ML estimates for materials that may not exist (not simulated directly)

ML-r2SCAN with HSE06 band edges predicts that a Be dopant on an Al site in hexagonal AlN (space group P6_3mc) (remark: further charges may be stable) has a (-/0) charge transition level above the VBM of 1.28 eV.
ML-r2SCAN+rVV10 with HSE06 band edges gives Li on Sb's site in InAl3SbAs3 (space group R3m) (remark: further charges may be stable) a (-/0) charge transition level above the VBM of 0.54 eV.
ML-hybrid DFT (HSE06) predicts that an Al-on-Si antisite in tetragonal ZnAl2SiN4 (space group I-42m) (remark: further charges may be stable) has a (-/0) charge transition level above the VBM of 0.67 eV.
ML-hybrid DFT (HSE06) gives Cu in an interstitial position in double perovskite La2ZnTiO6 (remark: further charges may be stable) a (-/0) charge transition level above the VBM of 4.00 eV.
ML-DD-RSH-CAM predicts that a Cl monovacancy in α-CuAlCl4 (remark: further charges may be stable) has a (-/0) charge transition level above the VBM of 4.37 eV.
ML-r2SCAN with HSE06 band edges gives an O dopant on a N site in orthorhombic Ba2VN3 (space group Cmce) (remark: further charges may be stable) a (-/0) charge transition level above the VBM of 2.66 eV.
ML-r2SCAN+rVV10 with HSE06 band edges gives a N dopant on a S site in trigonal MoSeS (space group P-3m1) (remark: further charges may be stable) a (-/0) charge transition level above the VBM of 0.22 eV.
ML-r2SCAN+rVV10 with HSE06 band edges predicts that an As dopant on a Ge site in orthorhombic GeSe2 (space group Fdd2) (remark: further charges may be stable) has a (-/0) charge transition level above the VBM of 1.46 eV.
ML-r2SCAN+rVV10 with HSE06 band edges predicts that a Cs monovacancy in orthorhombic Cs9MgP5 (space group Pna2_1) (remark: further charges may be stable) has a (-/0) charge transition level above the VBM of 0.37 eV.
ML-hybrid DFT (HSE06) gives Fe on Nb's site in Sr4Nb2O9 (space group P63/m) (remark: further charges may be stable) a (-/0) charge transition level above the VBM of 1.74 eV.
ML-r2SCAN with HSE06 band edges gives a Be dopant on an O site in monoclinic La5O2NS4 (space group C2/m) (remark: further charges may be stable) a (-/0) charge transition level above the VBM of 1.65 eV.
ML-hybrid DFT (HSE06) gives a Ga dopant on a Ge site in monoclinic Al4GeO8 (space group C2/m) (remark: further charges may be stable) a (-/0) charge transition level above the VBM of 0.96 eV.
ML-DD-RSH-CAM predicts that Ba on Se's site in K3Ba4AgSe6 (space group R-3m) (remark: further charges may be stable) has a (-/0) charge transition level above the VBM of 3.05 eV.
ML-hybrid DFT (HSE06) gives a Fe dopant on a Sc site in orthorhombic ordered Sc0.5Al0.5N (space group Pmc2_1) (remark: further charges may be stable) a (-/0) charge transition level above the VBM of 2.71 eV.
ML-DD-RSH-CAM predicts that Se on W's site in WSe2 (space group P63/mmc) (remark: further charges may be stable) has a (-/0) charge transition level above the VBM of 0.84 eV.
ML-hybrid DFT (HSE06) predicts that a Ga-on-As antisite in cubic ordered In0.75Ga0.25As (space group P-43m) (remark: further charges may be stable) has a (-/0) charge transition level above the VBM of 0.37 eV.
ML-hybrid DFT (HSE06) predicts that interstitial O in tetragonal Ba3GdBi3O9 (space group P4_322) (remark: further charges may be stable) has a (-/0) charge transition level above the VBM of 0.82 eV.
ML-DD-RSH-CAM gives Hf on Zr's site in Sr6ZrO8 (space group Fm-3m) (remark: further charges may be stable) a (-/0) charge transition level above the VBM of 6.87 eV.
ML-hybrid DFT (HSE06) gives Mg on In's site in Ba4In2Te2Se5 (space group P4/mbm) (remark: further charges may be stable) a (-/0) charge transition level above the VBM of 0.31 eV.
ML-r2SCAN with HSE06 band edges predicts that an Ag monovacancy in tetragonal AgScS2 (space group I-42d) (remark: further charges may be stable) has a (-/0) charge transition level above the VBM of 0.31 eV.
ML-DD-RSH-CAM gives a Mn dopant on an In site in tetragonal AgIn2AsS2 (space group I-4m2) (remark: further charges may be stable) a (-/0) charge transition level above the VBM of 0.25 eV.
ML-DD-RSH-CAM gives a Mg dopant on an In site in tetragonal La2InB9N12 (space group I-4) (remark: further charges may be stable) a (-/0) charge transition level above the VBM of 0.81 eV.
ML-r2SCAN+rVV10 with HSE06 band edges gives a Sn dopant on a Bi site in monoclinic AgBi2Se3Cl (space group P2_1/m) (remark: further charges may be stable) a (-/0) charge transition level above the VBM of 0.28 eV.
ML-hybrid DFT (HSE06) gives a Cl dopant on a Se site in monoclinic Tl2HfSe3 (space group P2_1/m) (remark: further charges may be stable) a (-/0) charge transition level above the VBM of 1.17 eV.
ML-hybrid DFT (HSE06) predicts that a S dopant on a F site in monoclinic BaZnGaF7 (space group P2_1/c) (remark: further charges may be stable) has a (-/0) charge transition level above the VBM of 3.72 eV.
ML-DD-RSH-CAM predicts that Mn on As's site in Zn2SnSiAs4 (space group I-4) (remark: further charges may be stable) has a (-/0) charge transition level above the VBM of 0.45 eV.
ML-r2SCAN with HSE06 band edges predicts that Ir on Mg's site in MgSiP2 (space group Pna21) (remark: further charges may be stable) has a (-/0) charge transition level above the VBM of 1.50 eV.
ML-r2SCAN with HSE06 band edges predicts that an O monovacancy in cubic Si3As2O9 (space group I-43m) (remark: further charges may be stable) has a (-/0) charge transition level above the VBM of 5.16 eV.
ML-r2SCAN with HSE06 band edges gives a Te monovacancy in orthorhombic Ta2Te3Se8 (space group Pbam) (remark: further charges may be stable) a (-/0) charge transition level above the VBM of 0.61 eV.
ML-r2SCAN+rVV10 with HSE06 band edges predicts that Cl on Se's site in Se2O3F2 (space group P-1) (remark: further charges may be stable) has a (-/0) charge transition level above the VBM of 2.59 eV.
ML-hybrid DFT (HSE06) gives a Mg dopant on an Y site in triclinic Y3Ga5O12 (space group P-1) (remark: further charges may be stable) a (-/0) charge transition level above the VBM of 0.93 eV.